Task: estimate the ML-r²SCAN+rVV10 result for BaSrCa2Te4 [P2/m].
Answer: A^U 0.93

Q: What does ML-r²SCAN give for Y2Ni2B2CN [P4mm, no. 99]?
A: The magnetic moment per atom is 0.000 Bohr magnetons per atom.

Task: estimate the ML-r²SCAN result for Li7USe6 [R3, no. 146].
Answer: vibrational Helmholtz free energy at 200 K 14.9 meV per atom

Task: estimate the ML-r²SCAN result for Y9Ti4Al3Se6N3 [F-43m].
Answer: Im ε_inter at ħω = 1.25 eV 18.6

Q: What does ML-r²SCAN give for Sc2Ta3Nb6Pd7 [Cmmm, no. 65]?
A: The Im ε_inter at ħω = 1.25 eV is 40.7.

Task: estimate the ML-r²SCAN shifted to the HSE06 gap result for Sr10N5I4Cl [R-3m, no. 166].
Answer: optical birefringence (λ → ∞) 0.0136

Q: What does ML-r²SCAN+rVV10 give for CsSe3 [P1, no. 1] (T = 300 K)?
A: The lattice thermal conductivity along the c axis is 0.37 W/m·K.

Task: estimate the ML-r²SCAN result for Ti3Rh2AuY3 [P-62m, no. 189].
Answer: unscreened Drude plasma energy 2.26 eV

Task: estimate the ML-r²SCAN shifted to the HSE06 gap result for YTi2NbRuO10 [P42nm].
Answer: limiting efficiency of a 0.5-micrometre-thick solar cell based on the direct absorption spectrum 15.3 %

Task: estimate the ML-r²SCAN+rVV10 result for KBr [Pm-3m, no. 221].
Answer: average sound speed v_avg 2.15 km s⁻¹

Q: What does ML-r²SCAN give for SrCaCu2Ge2 [P-3m1]?
A: The average sound speed v_avg is 2.73 km s⁻¹.

Task: estimate the ML-HSE06 + SOC result for the In0.9375Ga0.0625As0.625P0.375/InP interface on a (110) InP substrate.
Answer: predicted band gap of InP 1.39 eV

Q: What does ML-r²SCAN give for AcCoSi3 [I4mm, no. 107]?
A: The R at λ = 450 nm is 51.3 %.

Q: What does ML-r²SCAN give for BaIr4Pd3S6O6 [P-4m2, no. 115]?
A: The visible light transmittance of a 10 nm film is 49.7 %.

Task: estimate the ML-r²SCAN result for Sr2La2IrPdS6O2 [R-3, no. 148] (T = 300 K).
Answer: median phonon lifetime (heat-carrying modes) 7.8 ps

Q: What does ML-r²SCAN give for Pt6NiSn [P4/mmm]?
A: The ρλ product along the best axis is 10.9 ×10⁻¹⁶ Ω m².

Q: What does ML-r²SCAN+rVV10 shifted to the HSE06 gap give for Tl2LaYTe4 [P2/m]?
A: The birefringence (λ = 589 nm) is 0.107.

Q: What does ML-r²SCAN give for MgPa2In [Fm-3m, no. 225]?
A: The Im ε_inter at ħω = 1.25 eV is 38.4.

Q: What does ML-r²SCANh give for Na3Li2Br5 [C2/m, no. 12]?
A: The magnetic moment per atom is 0.000 Bohr magnetons per atom.

Task: estimate the ML-r²SCAN result for EuRuAsO [P4/nmm, no. 129].
Answer: Debye temperature TD 295 K

Q: What does ML-r²SCAN give for Na5TcO5 [P-1]?
A: The calculated density is 3.40 g/cm^3.

Q: What does ML-r²SCAN+rVV10 and r²SCAN give for BaCaCdAs2 [P-3, no. 147]?
A: The hole-polaron binding energy Eb is 18.0 meV.

Q: What does ML-r²SCAN give for ScMg3Al8 [P3m1, no. 156]?
A: The Im ε_inter at ħω = 1 eV is 75.

Q: What does ML-r²SCAN give for La4Be8AlS11 [Fm-3m, no. 225]?
A: The vt is 3.56 km s⁻¹.